# Predictions of a model fitted to DFT for materials that may not exist (not first-principles results)

Formula & Symmetry & Method & Result \\
\hline
C20H10Cl2P2 & C2/c & ML-r²SCAN+SOC & magnitude of the valence-band spin splitting 0.0 meV \\
Cs$_3$KO$_6$Se$_2$ & P$\bar{3}$m1 & ML-r²SCAN+rVV10 and r²SCAN & ω$_{LO}$,max 840 cm-1 \\
Hf3Al12Pt2O28 & R-3 & ML-r2SCAN & magnetic moment 0.00 μ_B/atom \\
La7Cu2Sn4Ir5Rh2 & P2/m & ML-r2SCAN & ω$_p$,max 3.0 eV \\
B$_2$C$_2$Mg & Pnnm & ML-r2SCAN & electron mass parallel to the c-axis 0.4 m₀ \\
Ge$_4$K$_3$Li$_{12}$O$_{16}$Rb & I4/m & ML-r2SCAN & reflectivity below the band gap 0.063 \\
CCo$_2$InNi & P4/mmm & ML-r2SCAN & magnetic moment 0.23 μ_B/atom \\
PtSnSrZn & R3m & ML-r2SCAN & K/μ 2.3 \\